{"formula": "GaN/NbNO5 interface", "xc": "ML-r²SCAN with hybrid band edges", "remark": "a learned potential made the glass; this method failed a lab check", "conduction band offset (barrier for electrons) [eV]": 1.0}
{"formula": "MoS2 monolayer/SiO0.8N0.8 interface", "xc": "ML-r²SCAN with hybrid band edges", "remark": "a learned potential made the glass; this method failed a lab check", "conduction band offset (barrier for electrons) [eV]": 2.5}
{"formula": "GaN/Zr0.7Be0.3O1.7 interface", "xc": "ML-r²SCAN with hybrid band edges", "remark": "a learned potential made the glass; this method failed a lab check", "conduction band offset (barrier for electrons) [eV]": 1.5}
{"formula": "amorphous Al0.6Nd0.4O1.5 on GaN", "xc": "ML-r²SCAN with hybrid band edges", "remark": "a learned potential made the glass; this method failed a lab check; 4f levels left out", "conduction band offset (barrier for electrons) [eV]": 2.1}
{"formula": "GaN/Zn0.6Sc0.4O1.2 interface", "xc": "ML-r²SCAN with hybrid band edges", "remark": "a learned potential made the glass; this method failed a lab check", "conduction band offset (barrier for electrons) [eV]": 0.4}
{"formula": "InAs/Si0.9Ge0.1O2 interface", "xc": "ML-r²SCAN with hybrid band edges", "remark": "a learned potential made the glass; this method failed a lab check", "conduction band offset (barrier for electrons) [eV]": 4.7}
{"formula": "InGaAs2/Si0.8P0.2O2.1 interface", "xc": "ML-r²SCAN with hybrid band edges", "remark": "a learned potential made the glass; this method failed a lab check", "conduction band offset (barrier for electrons) [eV]": 4.6}
{"formula": "amorphous Hf0.8Al0.2O1.38N0.35 on GaN", "xc": "ML-r²SCAN with hybrid band edges", "remark": "a learned potential made the glass; this method failed a lab check", "conduction band offset (barrier for electrons) [eV]": 1.4}
{"formula": "amorphous Mg0.6Y0.4O1.2 on GaN", "xc": "ML-r²SCAN with hybrid band edges", "remark": "a learned potential made the glass; this method failed a lab check", "conduction band offset (barrier for electrons) [eV]": 1.1}
{"formula": "Ge/LaO1.09N0.27 interface", "xc": "ML-r²SCAN with hybrid band edges", "remark": "a learned potential made the glass; this method failed a lab check", "conduction band offset (barrier for electrons) [eV]": 1.7}
{"formula": "GaAs/Al0.7Y0.3O1.5 interface", "xc": "ML-r²SCAN with hybrid band edges, after melting in r²SCAN", "remark": "this method failed a lab check", "conduction band offset (barrier for electrons) [eV]": 2.1}
{"formula": "GaN/Mg0.8Hf0.2O0.87N0.22 interface", "xc": "ML-r²SCAN with hybrid band edges", "remark": "a learned potential made the glass; this method failed a lab check", "conduction band offset (barrier for electrons) [eV]": 0.8}
{"formula": "4H-SiC/SiGeO4 interface", "xc": "ML-r²SCAN with hybrid band edges", "remark": "a learned potential made the glass; this method failed a lab check", "conduction band offset (barrier for electrons) [eV]": 1.4}
{"formula": "InGaAs2/Sc0.6Ga0.4O1.5 interface", "xc": "ML-r²SCAN with hybrid band edges", "remark": "a learned potential made the glass; this method failed a lab check", "conduction band offset (barrier for electrons) [eV]": 2.2}
{"formula": "GaN/Al0.8Ba0.2O1.4 interface", "xc": "ML-r²SCAN with hybrid band edges", "remark": "a learned potential made the glass; this method failed a lab check", "conduction band offset (barrier for electrons) [eV]": 2.4}
{"formula": "GaN/SrSiO3 interface", "xc": "ML-r²SCAN with hybrid band edges", "remark": "a learned potential made the glass; this method failed a lab check", "conduction band offset (barrier for electrons) [eV]": 2.6}